These calculated values have been blurred a little, so none is exact.

System: the Pt(K) alloy at 800 K; functional: approximate DFT-r2SCAN; free energy of grain boundary segregation: about -1.26 eV.
The approximate DFT-r2SCAN prediction for the free energy of grain boundary segregation of the Au(Nb) alloy at 500 K is -0.01 eV.
Note on Cl-doped Pt at 450 K: free energy of grain boundary segregation with approximate DFT-r2SCAN is -1.0 eV.
For the Rh(Ta) alloy at 550 K, approximate DFT-r2SCAN gives the free energy of grain boundary segregation as about -0.2 eV.
For the Ir(Na) alloy at 700 K, the free energy of grain boundary segregation at the approximate DFT-r2SCAN level of theory is -0.87 eV.
Here the free energy of grain boundary segregation for the Mo(Si) alloy at 600 K is given by approximate DFT-r2SCAN as about -1.15 eV.
System: the Ti(Sc) alloy at 450 K; functional: approximate DFT-r2SCAN; free energy of grain boundary segregation: -0.23 eV.
Approximate DFT-r2SCAN predicts the free energy of grain boundary segregation for Au in Ti at 850 K to be about -0.28 eV.
Result for the Ta(Ag) alloy at 400 K, approximate DFT-r2SCAN level, free energy of grain boundary segregation: -0.38 eV.
